YPd6Zn4 (P-6m2, #187), (11-21) face; ML-r²SCAN; surface formation energy 1.40 J m⁻²
non-crystalline Al33Si13Te22Se32; ML-r²SCAN (remark: a learned potential made the glass); DC dielectric constant 10.0
diamond(001)/ScPt3 interface; ML-r2SCAN with HSE06 band edges (remark: this method failed a lab check); Schottky barrier height for electrons 4.36 eV
AgInSe2(101)/AlVO4(0001) [P3121] interface; ML-r2SCAN+rVV10 (remark: this method failed a lab check); work of separation (WoS) 0.73 J m⁻²
Ti4CoNi4P (R3m, #160), (11-20) face; ML-RPBE; E_ads(H) from RPBE -0.75 eV
potassium silicofluoride (Fm-3m, #225), (551) face; ML-r2SCAN+rVV10; surface formation energy 0.28 J m⁻²
RbLuS2 (R-3m); ML-r2SCAN+rVV10; m_e* 0.51 mₑ
Rb2BeH4 (Pnma), neutral Be vacancy, Be-rich; ML-r²SCAN; ΔE_f 2.51 eV
PdAu on amorphous ZrO2; ML-r²SCAN (remark: a learned potential made the glass; this method failed a lab check); metal gate effective work function 4.97 eV
NaCuTiS3 (Pnma), Fe on Cu's site; ML-r2SCAN with HSE06 band edges (remark: further charges may be stable); (+1/0) defect level above the top of the valence band 0.64 eV
non-crystalline (BaO)0.918(TiO2)0.061(Ta2O5)0.02; ML-r2SCAN+rVV10 (remark: a learned potential made the glass); energy of formation from the elements -2.92 eV atom⁻¹
W2MoSe6 (P63/mcm), (0001) surface; ML-r2SCAN+rVV10; E_vac − E_VBM 5.30 eV
ScMoAl (Amm2, #38), (010) face; ML-r²SCAN; WF 3.90 eV
ML InSe/VS2 interface; ML-r2SCAN+rVV10 with HSE06 band edges (remark: this method failed a lab check); Schottky barrier height for electrons 1.40 eV
Ag2AlBO4 (Pc, #7); ML-r²SCAN; valence-band hole effective mass 5.1 mₑ
non-crystalline Si0.56La0.44O1.124N0.437; an ML model of a learned potential; volumetric mass density 4.59 g/cm3